Rough figures, taken from calculations and perturbed at random

crystal, symmetry, case, method, remark, result
ordered zinc-blende Si0.5Ge0.5, F-43m, "interstitial nitrogen (N_i) diffusion, charge state -1", approximate DFT (r2SCAN), -, 3D migration energy barrier Em 1.42 eV
baddeleyite (zirconia), -, chlorine on the oxygen site paired with an oxygen vacancy, approximate hybrid DFT (HSE06), -, donor ionization energy (+/0) 0.4 eV
calcium fluoride (CaF2), Fm-3m, yttrium on the calcium site paired with yttrium on the calcium site, approximate hybrid DFT (HSE06), the host may rearrange around Y_Ca–Y_Ca(0), (2+/0) CTL above the VBM 8.28 eV
IGZO (InGaZnO4), P2/m, "hafnium on the indium site paired with tungsten on the indium site, long-range-ordered alloy", approximate hybrid DFT (HSE06), Hf_In–W_In(+4) may not be converged; W_In(+3) may not be converged, "Eb for p-type limit, EF = Ev (positive = bound) -0.36 eV"
α-gallium nitride, -, tin on the gallium site paired with a gallium vacancy, approximate hybrid DFT (HSE06), -, Eb for Sn_Ga^{•} + V_Ga′′′ -> (Sn_Ga-V_Ga)′′ (positive = bound) 1.65 eV
3C-gallium phosphide, -, cadmium on the gallium site paired with zinc on the gallium site, approximate hybrid DFT (HSE06), -, Eb for Cd_Ga′ + Zn_Ga′ + 2 h⁺ -> (Cd_Ga-Zn_Ga)^{×} (positive = bound) -0.18 eV
monoclinic HfO2, P21/c, S on O's site next to Sr on Hf's site, approximate hybrid DFT (HSE06), -, Eb for S_O^{••} + Sr_Hf′′ -> (S_O-Sr_Hf)^{×} (positive = bound) 1.51 eV
bixbyite indium oxide, -, titanium on the indium site paired with zinc on the indium site, approximate hybrid DFT (HSE06), -, Eb for Ti_In^{•} + Zn_In′ -> (Ti_In-Zn_In)^{×} (positive = bound) 0.89 eV
β-silicon nitride, -, boron on the silicon site paired with magnesium on the silicon site, approximate hybrid DFT (HSE06), -, "Eb for n-type limit, EF = Ec (positive = bound) -0.98 eV"
ordered Hf0.5Zr0.5O2, Pc, "strontium on the hafnium site paired with yttrium on the zirconium site, long-range-ordered alloy", approximate hybrid DFT (HSE06), the host may rearrange around Sr_Hf–Y_Zr(+1); the host may rearrange around Sr_Hf(+2), Eb for Sr_Hf^{••} + Y_Zr′ -> (Sr_Hf-Y_Zr)^{•} (positive = bound) 0.5 eV
α-quartz silica, P3_221, "interstitial tin (Sn_i) diffusion, charge state 0", approximate DFT (r2SCAN), "r2SCAN's barrier changed by +0.57 eV from the smaller supercell to the larger, so it may not be converged in the cell's size; The lowest form's or the saddle's largest moves, in the smaller cell and then in HSE06, add up to over 0.8 Å, so HSE06's value is less sure", migration barrier height along [0 0 1] 0.87 eV
cubic gallium arsenide, -, carbon on the arsenic site paired with zinc on the gallium site, approximate hybrid DFT (HSE06), -, Eb for neutral defects (positive = bound) -0.96 eV
diamond cubic silicon, Fd-3m, aluminum on a lattice site paired with cobalt in an interstitial position, approximate hybrid DFT (HSE06), -, "Eb for p-type limit, EF = Ev (positive = bound) 0.9 eV"
CuAu-I ordered In0.5Ga0.5As, -, "sulfur on the arsenic site paired with hydrogen in an interstitial position, long-range-ordered alloy", approximate hybrid DFT (HSE06), -, Eb for neutral defects (positive = bound) -0.21 eV
h-boron nitride, -, carbon on the boron site paired with antisite nitrogen on the boron sublattice, approximate hybrid DFT (HSE06), -, acceptor ionization energy (0/−) 4.75 eV
β-gallium oxide, C2/m, sulfur on the oxygen site paired with a gallium self-interstitial, approximate hybrid DFT (HSE06), S_O–Ga_i(+7) may not be converged; S_O(+4) may not be converged; the host may rearrange around S_O(+4), Eb for S_O^{••••} + Ga_i^{•••} -> (S_O-Ga_i)^{•••••••} (positive = bound) -2.63 eV
4H-silicon carbide, -, fluorine on the carbon site paired with nitrogen in an interstitial position, approximate hybrid DFT (HSE06), F_C–N_i can rearrange into a lower defect; N_i can rearrange into a lower defect, Eb for F_C^{•} + N_i^{×} -> (F_C-N_i)^{•} (positive = bound) 4.15 eV
2H-WSe2, P63/mmc, Nb on W's site next to a vacancy of Se, approximate hybrid DFT (HSE06), -, Eb for neutral defects (positive = bound) 0.41 eV
alpha-Al2O3, R-3c, Cl on O's site next to a vacancy of Al, approximate hybrid DFT (HSE06), Cl_O–v_Al can rearrange into a lower defect; v_Al can rearrange into a lower defect, Eb for neutral defects (positive = bound) 10.08 eV
wurtzite aluminum nitride, P6_3mc, lithium on the aluminum site paired with oxygen on the nitrogen site, approximate hybrid DFT (HSE06), -, "Eb for n-type limit, EF = Ec (positive = bound) 1.22 eV"
rhombohedral lanthanum aluminate, R-3c, nitrogen on the oxygen site paired with an aluminum vacancy, approximate hybrid DFT (HSE06), the host may rearrange around v_Al(-1), Eb for N_O^{•••} + V_Al′ -> (N_O-V_Al)^{••} (positive = bound) 6 eV
rutile SnO2, P42/mnm, Ga on Sn's site next to Zn on Sn's site, approximate hybrid DFT (HSE06), the host may rearrange around Ga_Sn–Zn_Sn(0); the host may rearrange around Zn_Sn(+2), "Eb for p-type limit, EF = Ev (positive = bound) 0.8 eV"
orthorhombic disilicon dinitride oxide, Cmc2_1, "interstitial molybdenum (Mo_i) diffusion, charge state +2, unpaired electrons: 4", approximate DFT (r2SCAN), -, migration barrier height along [0 0 1] 0.49 eV
hexagonal La2O3, P-3m1, vacancy of La next to interstitial H, approximate hybrid DFT (HSE06), the host may rearrange around v_La–H_i(0); the host may rearrange around v_La(0), Eb for neutral defects (positive = bound) 5.71 eV